Machine-learning estimates, not calculations

{"formula": "rutile TiO2", "sg": "P42/mnm, tetragonal", "case": "(In_Ti + N_O) complex", "xc": "ML-estimated hybrid DFT (HSE06)", "pair binding energy for (In_Ti–N_O)^{2-} from In_Ti^{-} + N_O^{-} (positive = bound) [eV]": -0.13}
{"formula": "Si", "case": "(F_i + Mn_i) complex", "xc": "estimated hybrid DFT (HSE06)", "pair binding energy for EF at the CBM (positive = bound) [eV]": 1.12}
{"formula": "theta-Al2O3", "case": "(Sc_Al + V_Al) complex", "xc": "surrogate hybrid DFT (HSE06)", "pair binding energy for (Sc_Al–V_Al)^{+} from Sc_Al^{0} + V_Al^{+} (positive = bound) [eV]": -0.13}
{"formula": "tetragonal SrTiO3", "sg": "I4/mcm, tetragonal", "case": "(Ca_Sr + Ge_Ti) complex", "xc": "ML-predicted hybrid DFT (HSE06)", "pair binding energy for (Ca_Sr–Ge_Ti)^{0} from Ca_Sr^{0} + Ge_Ti^{0} (positive = bound) [eV]": -0.16}
{"formula": "2H-WS2", "sg": "P63/mmc, hexagonal", "case": "(Cd_W + Cl_S) complex", "xc": "ML-estimated hybrid DFT (HSE06)", "pair binding energy for EF at midgap (positive = bound) [eV]": 1.65}
{"formula": "zinc-blende ZnS", "sg": "F-43m", "case": "La on Zn's site next to Ta on Zn's site", "xc": "ML-hybrid DFT (HSE06)", "pair binding energy for EF at the VBM (positive = bound) [eV]": -0.24}
{"formula": "zinc-blende SiGe", "case": "(Cd_Si + Sn_Ge) complex, chemically ordered alloy", "xc": "surrogate hybrid DFT (HSE06)", "pair binding energy for (Cd_Si–Sn_Ge)^{2-} from Cd_Si^{2-} + Sn_Ge^{0} (positive = bound) [eV]": -0.06}
{"formula": "monoclinic HfO2", "sg": "P21/c", "case": "In on Hf's site next to Li on Hf's site", "xc": "ML-hybrid DFT (HSE06)", "pair binding energy for (In_Hf–Li_Hf)^{0} from In_Hf^{-} + Li_Hf^{+} (positive = bound) [eV]": 0.86}
{"formula": "zinc-blende SiC", "case": "(Al_C + Cr_i) complex", "xc": "ML-hybrid DFT (HSE06)", "pair binding energy for EF at the VBM (positive = bound) [eV]": 0.47}
{"formula": "HfZrO4", "sg": "Pc, monoclinic", "case": "(Ba_Hf + Zn_Zr) complex, chemically ordered alloy", "xc": "surrogate hybrid DFT (HSE06)", "pair binding energy for (Ba_Hf–Zn_Zr)^{0} from Ba_Hf^{0} + Zn_Zr^{0} (positive = bound) [eV]": 1.73}
{"formula": "ZnO", "case": "(Cd_Zn + V_O) complex", "xc": "estimated hybrid DFT (HSE06)", "pair binding energy for (Cd_Zn–V_O)^{0} from Cd_Zn^{0} + V_O^{0} (positive = bound) [eV]": 0.52}
{"formula": "InGaZnO4", "sg": "P2/m, monoclinic", "case": "(V_In + Mn_i) complex, chemically ordered alloy", "xc": "ML-predicted hybrid DFT (HSE06)", "pair binding energy for (V_In–Mn_i)^{-} from V_In^{3-} + Mn_i^{2+} (positive = bound) [eV]": 4.54}